A fitted model's guesses for real and hypothetical materials (not calculations)

ML-r²SCAN run on CaSc on amorphous HfO2 (remark: a learned potential made the glass) finished: unrelaxed work of separation = 3.3 J/m²
ML-r²SCAN run on Ni3Mo/a-SiO2 stack (remark: a learned potential made the glass) finished: unrelaxed work of separation = 0.7 J/m²
ML-r²SCAN run on Ta3Au/a-ZrO2 stack (remark: a learned potential made the glass) finished: unrelaxed work of separation = 2.9 J/m²
ML-r²SCAN run on crystalline Nb3HfC4/a-SiO2 stack (remark: a learned potential made the glass) finished: unrelaxed work of separation = 0.9 J/m²
ML-r²SCAN run on crystalline PdZr/a-Al2O3 stack (remark: a learned potential made the glass) finished: unrelaxed work of separation = 3.4 J/m²
ML-r²SCAN run on Au3Co/a-HfSiO4 stack, interfacial oxygen 4.5 nm⁻² (remark: a learned potential made the glass) finished: unrelaxed work of separation = 1.6 J/m²
ML-r²SCAN run on crystalline AlTiC2 on amorphous Al2O3 with 2 O/nm² between them (remark: a learned potential made the glass) finished: unrelaxed work of separation = 3.0 J/m²
ML-r²SCAN run on Ca3Mo/a-Al2O3 stack, interfacial oxygen 4.5 nm⁻² (remark: a learned potential made the glass) finished: unrelaxed work of separation = 2.6 J/m²
ML-r²SCAN run on largely disordered MoSr/a-HfO2 stack, interfacial oxygen 2 nm⁻² (remark: a learned potential made the glass) finished: unrelaxed work of separation = 3.0 J/m²
ML-r²SCAN run on AgMg/a-SiO2 stack (remark: a learned potential made the glass) finished: unrelaxed work of separation = 1.1 J/m²
ML-r²SCAN run on Zr3Y on amorphous SiO2 (remark: a learned potential made the glass) finished: unrelaxed work of separation = 3.1 J/m²
ML-r²SCAN run on Lu3Fe/a-SiO2 stack (remark: a learned potential made the glass) finished: unrelaxed work of separation = 3.0 J/m²
ML-r²SCAN run on crystalline TaTiC2/a-ZrO2 stack (remark: a learned potential made the glass) finished: unrelaxed work of separation = 1.8 J/m²
ML-r²SCAN run on BiTi/a-ZrO2 stack (remark: a learned potential made the glass) finished: unrelaxed work of separation = 1.4 J/m²
ML-r²SCAN run on crystalline Ta3MoN4/a-ZrO2 stack, interfacial oxygen 2 nm⁻² (remark: a learned potential made the glass) finished: unrelaxed work of separation = 3.6 J/m²
ML-r²SCAN run on Fe3W/a-Al2O3 stack, interfacial oxygen 4.5 nm⁻² (remark: a learned potential made the glass) finished: unrelaxed work of separation = 2.1 J/m²